Surrogate-model predictions

{"compound": "monoclinic HfO2", "space_group": "P2_1/c", "system": "Fe_Hf–N_O", "method": "estimated DFT-HSE06", "remark": "shallow levels aren't counted", "(4+/3+) transition level above the valence band [eV]": 0.61}